Compound	Space group	System	Method	Remark	Result
Y3Si8W3O4	P3m1	-	ML-r2SCAN+U shifted to the HSE06 gap	-	theoretical maximum power conversion efficiency of a 0.5 μm thick solar cell from direct absorption 11.4 %
AlSbF6	R-3	-	ML-r²SCAN	-	vl 3.75 km s⁻¹
Si12H11ClN4O	Cm	-	ML-r2SCAN+rVV10 shifted to the HSE06 gap	-	E_onset (direct absorption, α = 10/μm) 3.71 eV
BaCu2Zn3	P6/mmm	-	ML-r²SCAN	-	bare Drude plasma energy 5.57 eV
Ag2HgSiTeS3	Cm	-	ML-r2SCAN+rVV10 shifted to the HSE06 gap	-	birefringence at 589 nm 0.37
NaGaSe2	I-42d	-	ML-r2SCAN with spin–orbit coupling	-	spin-splitting strength α in the conduction band 0.0804 eV Å
CdTiO3	R3c	at a temperature of 300 K	ML-r²SCAN	-	lattice contribution to the thermal diffusivity 1.77 mm²/s
NaNO3	P-6m2	-	ML-r²SCAN	-	ν of the strongest IR band 1418 cm⁻¹
Mo7Ge	Fm-3m	-	ML-r²SCAN	-	incompressibility K 260 GPa
hexagonal Si3N4(10-10) with a NaTl-type LiGa(110) overlayer	-	-	ML-r2SCAN+rVV10 with HSE06 band edges	this method failed a lab check	Schottky barrier height for holes 2.30 eV
AcCrGeO5	P-1	-	ML-r2SCAN+U	-	volume scaling exponent of the magnetic moment 0.14
Na2CdI4	I-4	-	ML-r2SCAN+rVV10 and r2SCAN	-	maximum thickness-shear electromechanical coupling coefficient k² 15.0 %
tetragonal CuInS2(101) with a hexagonal perovskite Ba5Ta4O15(0001) overlayer	-	-	ML-r2SCAN+rVV10	-	shortest distance across the interface 2.33 Å
RbPa(PO4)2	P-3	-	ML-r²SCAN	-	electron effective mass along c 33 m0
TiCr6Ga6	P6/mmm	-	ML-r²SCAN	-	product of resistivity and mean free path 29.7 ×10⁻¹⁶ Ω m²
Ca2V3Ge4	P21/c	-	ML-r²SCAN	-	magnetic moment per atom 0.001 μB per atom
Mg2V2Te4S	C2	-	ML-r2SCAN+rVV10	-	energetic preference for ferromagnetism over the lowest-lying alternative ordering 9 meV per magnetic atom
B20 MnGe	-	-	ML-r²SCAN	-	μ0M 0.028 T
Na2LiP	P1	-	ML-r2SCAN+rVV10 and r2SCAN	-	largest piezoelectric energy harvesting (PEH) figure of merit 0.74 GPa
Li2Sr3Sn2	Pbcm	-	ML-HSE	-	predicted band gap in the presence of spin-orbit coupling 0.39 eV
NiVTe2	P-3m1	-	ML-r²SCAN	-	density of states at the Fermi level 0.381 per eV per atom
SrTiOF4	Pbcm	-	ML-r²SCAN	-	constant-volume specific heat (Cv, 298 K) 0.635 J g⁻¹ K⁻¹
Y2NiGe2Pd3	Pmmm	-	ML-r²SCAN	-	reflectivity (450 nm) 44.7 %
GdLu2Al5O12	P-1	-	ML-HSE	-	predicted band gap in the presence of spin-orbit coupling 6.36 eV